# A fitted model's guesses for known or invented materials (not first-principles results)

FeRh4Ge2 [R-3m]
functional: ML-r²SCAN
unscreened intraband plasma energy: 4.18 eV

Sn5Si [P2/m]
functional: ML-r²SCAN
unscreened intraband plasma energy: 2.92 eV

Sc3CPd2Sn3 [P-62m]
functional: ML-r²SCAN
unscreened intraband plasma energy: 2.91 eV

Pt6AuSi3 [Pm-3m]
functional: ML-r²SCAN
unscreened intraband plasma energy: 4.69 eV

In3Mn [P63/mmc]
functional: ML-r²SCAN
unscreened intraband plasma energy: 5.48 eV

LaYb4SnS8 [R3m]
functional: ML-r2SCAN+rVV10
unscreened intraband plasma energy: 0.93 eV

RuPdO4 [I41md]
functional: ML-r²SCAN
unscreened intraband plasma energy: 1.76 eV

Ca2Y5Sn3Pt2 [P2]
functional: ML-r²SCAN
unscreened intraband plasma energy: 1.65 eV

Al3GaSb2Au5S8 [P2/m]
functional: ML-r2SCAN+rVV10
unscreened intraband plasma energy: 2.59 eV

CdZn2Sb2 [P-3m1]
functional: ML-r²SCAN
unscreened intraband plasma energy: 2.76 eV

Ho2Ni4AlSi [P-3m1]
functional: ML-r²SCAN
unscreened intraband plasma energy: 4.88 eV

Nd4Hf3InTe10 [C2/m]
functional: ML-r²SCAN
unscreened intraband plasma energy: 1.94 eV

NbPd2Zn [P4/mmm]
functional: ML-r²SCAN
unscreened intraband plasma energy: 5.62 eV

CaLa2AgPt [P4/mmm]
functional: ML-r²SCAN
unscreened intraband plasma energy: 3.42 eV

In6Pt5Cu [Immm]
functional: ML-r²SCAN
unscreened intraband plasma energy: 6.48 eV

Ba2Sc6Ga10Rh5N5 [R3]
functional: ML-r²SCAN
unscreened intraband plasma energy: 2.25 eV

ZnRh2Ga [I4/mmm]
functional: ML-r²SCAN
unscreened intraband plasma energy: 6.32 eV

SrZnGa2Al [I-4m2]
functional: ML-r²SCAN
unscreened intraband plasma energy: 4.86 eV

Ba2PtZn [P21/m]
functional: ML-r²SCAN
unscreened intraband plasma energy: 2.92 eV

Mn2PtCo5 [I4/mmm]
functional: ML-r²SCAN
unscreened intraband plasma energy: 5.24 eV

Ac3Hf4GeAsC6 [Fm-3m]
functional: ML-r²SCAN
unscreened intraband plasma energy: 2.52 eV

La2Ni3Si2 [P21/c]
functional: ML-r²SCAN
unscreened intraband plasma energy: 2.14 eV

CaF12Ag3 [P4/mmm]
functional: ML-r²SCAN
unscreened intraband plasma energy: 1.67 eV

Ba3Pt4In2 [C2/m]
functional: ML-r²SCAN
unscreened intraband plasma energy: 3.14 eV

Y3Mg12Zn7Cu5Ni6 [R-3m]
functional: ML-r²SCAN
unscreened intraband plasma energy: 3.89 eV

Pd2ScGe [P63/mmc]
functional: ML-r²SCAN
unscreened intraband plasma energy: 4.78 eV

WTaGa [Pnma]
functional: ML-r²SCAN
unscreened intraband plasma energy: 3.28 eV

Ba2AlGe3 [Fmmm]
functional: ML-r²SCAN
unscreened intraband plasma energy: 3.62 eV

Pu2RbSe [R-3m]
functional: ML-r2SCAN+rVV10
unscreened intraband plasma energy: 1.06 eV

Ba9Ca6Mg2Zn4Ga3 [P4/mmm]
functional: ML-r²SCAN
unscreened intraband plasma energy: 1.88 eV

Rh2Cu2P [Ccc2]
functional: ML-r²SCAN
unscreened intraband plasma energy: 3.37 eV

Hf3PtSb7 [Pnma]
functional: ML-r²SCAN
unscreened intraband plasma energy: 2.67 eV